compound	space group	case	theory	remark	result
CdGaBO4	Pnma	(100) surface	ML-r2SCAN	-	γ_surf 1.02 J m⁻²
CuSbSe2	Pnma	tin at the antimony position	ML-r2SCAN+rVV10 with HSE06 band edges	further charges may be stable	(0/-) CTL above the VBM 0.01 eV
amorphous Si14In9Te77	-	-	ML-r2SCAN+rVV10	a learned potential made the glass	Young's modulus 18.9 GPa
melt-quenched amorphous gallium-germanium-selenium (20 at.% Ga, 8 at.% Ge and 72 at.% Se)	-	-	ML-r2SCAN+rVV10	a learned potential made the glass	energy of formation ΔE_f -0.29 eV/atom
Li2NdCuOSeS	Pmmn	-	ML-r2SCAN+rVV10	-	average electron effective mass 0.73 mₑ
melt-quenched amorphous Si24B6.9Sr4Mg1.5O63.7	-	-	ML-r2SCAN+rVV10	a learned potential made the glass	energy of formation ΔE_f -2.94 eV/atom
RhCu7Al6	P3m1	(01-12) slab	ML-RPBE	-	energy of hydrogen adsorption with the revised Perdew–Burke–Ernzerhof (RPBE) functional -0.14 eV
melt-quenched amorphous tantalum-arsenic-tellurium (35 at.% Ta, 18 at.% As and 47 at.% Te)	-	-	ML-r2SCAN	a learned potential made the glass	static relative permittivity ε_r 20.4
ErIrH6	R-3m	(11-23) slab	ML-r2SCAN	4f levels left out	IP 6.09 eV
tetragonal copper dialuminide (110)/sodalite-type tetracalcium trialuminate (100)	-	-	ML-r2SCAN+rVV10	this method failed a lab check	interfacial work of separation 1.03 J m⁻²
ZnGa5	C2/m	-	ML-r2SCAN	-	plasma frequency ω_p 9.91 eV
osmium(0001) bonded to baryte-structured barium sulfate (100)	-	-	ML-r2SCAN+rVV10	this method failed a lab check	interfacial work of separation 0.65 J m⁻²
melt-quenched amorphous Si30.7B8.7O33.4N27.3	-	-	ML-r2SCAN	a learned potential made the glass	static relative permittivity ε_r 5.38
stannite Cu2CdSnTe4(101) grown on rhombohedral KNdS2(10-14)	-	-	ML-r2SCAN+rVV10 with HSE06 band edges	4f levels left out	valence band offset (Cu2CdSnTe4 relative to KNdS2) 1.38 eV
interface of β-AlGaO3 with β-Al1.5Ga0.5O3, (001) orientation, at the in-plane lattice constant of β-Al0.25In0.25Ga1.5O3	-	-	an ML model of a dielectric-dependent hybrid with spin–orbit coupling	this method failed a lab check	valence band offset (β-AlGaO3 relative to β-Al1.5Ga0.5O3) 0.19 eV
Ca15Bi32SnO64	C2/m	chlorine at the oxygen position, at the allowed chemical potentials that minimize its formation energy	ML-r2SCAN with HSE06 band edges	further charges may be stable	formation energy with the Fermi level at midgap 1.29 eV
melt-quenched amorphous germanium-arsenic-selenium (36 at.% Ge, 27 at.% As and 37 at.% Se)	-	-	ML-r2SCAN with HSE06's shift	a learned potential made the glass; this method failed a lab check	estimated Tauc optical gap 0.89 eV
CsAg2VO4	Pm	at 300 K	ML-r2SCAN	-	lattice thermal conductivity κ_l in the absence of isotopic disorder 0.74 W/m-K
Y2NI3	Pbcn	-	ML-DD-RSH-CAM with spin-orbit coupling	-	estimated VBM–CBM gap 3.91 eV
MgTa2In2O9	Pm	-	ML-HSE06	-	estimated VBM–CBM gap 4.30 eV
Y6NO12	Pccm	-	ML-r2SCAN	-	plasma frequency ω_p 0.83 eV
amorphous Mg35Zr25Ge23B17 oxide	-	-	ML-r2SCAN+rVV10	a learned potential made the glass	Young's modulus 105 GPa
melt-quenched amorphous Si19.6Sr11.9Al6.9O61.5	-	-	ML-r2SCAN+rVV10	a learned potential made the glass	energy of formation ΔE_f -3.19 eV/atom
C15 YPt2(110)/cubic zinc sulfide (111)A interface	-	-	ML-r2SCAN+rVV10 with HSE06 band edges	this method failed a lab check	electron barrier height 1.32 eV